Estimated by a model fitted to DFT

Sr(111)/Ta2C(0001) (anti-CdI2 structure) | ML-predicted r²SCAN+rVV10 (remark: this method has passed no lab check, and failed one on pairs that react) | work of separation: 2.04 J/m²